Within ML-DFT-HSE06, Cs₃IrF₇ in Cm is found to have a predicted direct band gap of 2.23 eV.